# Properties predicted by machine learning for possibly hypothetical materials (not calculations)

ML-DFT-r2SCAN run on hexagonal potassium lithium sulphate finished: shear modulus = 18 GPa
ML-DFT-r2SCAN run on ThCu2Ge2 (I4/mmm), neutral Th vacancy, Th-rich finished: defect formation energy = 3.5 eV
ML-DFT-r2SCAN run on CsKNi(CN)4 (C2/c) finished: hole mass = 11 m_e
ML-DFT-r2SCAN run on YNi6Si6 (P4/nbm) finished: plasma frequency = 3.1 eV
ML-r2SCAN+rVV10 with HSE06 band edges run on Pnma GeSe(100)/Pnma MoO3(100), coincidence cell 2 finished: valence offset (film less substrate) = 2.8 eV
ML-DFT-r2SCAN run on ThPd2Mn4 (P42/mnm) finished: shear modulus = 43 GPa
ML-DFT-r2SCAN run on Ti64Zr13Si12Y11 glass (remark: a learned potential made the glass) finished: density = 4.8 g/cm³
ML-DFT-r2SCAN run on Ce3PuN6 (P-1) finished: mean electron mass = 17 electron masses